Approximate values from a learned model for known or invented materials (not first-principles results).

When Sb2Te2Se (P-3m1) is calculated with ML-r2SCAN+rVV10 and PBEsol, the high-frequency dielectric constant ε∞ is 31.7.
When yttrium scandium sulfide (Y3Sc4S8) (C2/m) is calculated with ML-r2SCAN, the predicted bandgap energy is 0.00 eV.
We ran ML-HSE06 on hydrogen at an interstitial site (H_i) in monoclinic Bi4Ti3O12 (remark: further charges may be stable) and found that its (0/+1) level relative to the valence band maximum is 3.16 eV.
When GeFe4S7 (P21/c) is calculated with ML-r2SCAN (remark: without LO-TO splitting), the ω_max(Γ) is 419 1/cm.